Machine-learning estimates, not calculations

With ML-estimated hybrid DFT (HSE06), we obtain for the Cu-Li pair (Cuᵢ–Liᵢ) in cubic boron nitride (space group F4̄3m) (remark: shallow levels aren't counted) a (2+/0) thermodynamic transition level above the valence band edge of 3.73 eV.
With ML-predicted hybrid DFT (HSE06), we obtain for the As-vacancy pair (As_{O}–V_{O}) in monoclinic IGZO (space group P2/m) (an ordered alloy) (remark: shallow levels aren't counted) a (2+/+) thermodynamic transition level below the conduction band edge of 1.58 eV.
With ML-hybrid DFT (HSE06), we obtain for the Mo-Be pair (Mo_{W}–Beᵢ) in 2H-tungsten diselenide (space group P6₃/mmc) an association energy (isolated defects minus complex) for (Mo_{W}-Beᵢ)• formed from Mo_{W}× + Beᵢ• of -0.13 eV.
Calculations on interstitial K next to interstitial O in diamond-cubic Ge (space group Fd-3m) with ML-hybrid DFT (HSE06) yield an association energy (isolated defects minus complex) for neutral pair from neutral constituents of 0.39 eV.
With estimated hybrid DFT (HSE06), we obtain for the vacancy-Ni pair (V_{C}–Niᵢ) in 4H-silicon carbide an association energy (isolated defects minus complex) for neutral pair from neutral constituents of 2.18 eV.
With surrogate hybrid DFT (HSE06), we obtain for Al on C's site next to Sb on C's site in C (space group Fd-3m) (remark: shallow levels aren't counted) a (+/0) thermodynamic transition level above the valence band edge of 1.77 eV.
Calculations on Se on S's site next to interstitial vanadium (V, which isn't a vacancy) in 2H-WS2 (space group P63/mmc) with surrogate hybrid DFT (HSE06) (remark: shallow levels aren't counted) yield a (2+/+) thermodynamic transition level above the valence band edge of 0.65 eV.
With ML-hybrid DFT (HSE06), we obtain for Al on Hf's site next to Ca on Zr's site in HfZrO4 (space group Pc) (an ordered alloy) (remark: shallow levels aren't counted) a (−/3−) thermodynamic transition level above the valence band edge of 1.74 eV.